# Neural-network predictions for materials that may not exist

Crystal, Method, ΔEv (Si3Ge relative to CdAs2O6) [eV]
Si3Ge(210) [diamond structure (310)] deposited on CdAs2O6(10-10), ML-r2SCAN+rVV10 with HSE06 band edges, 3.82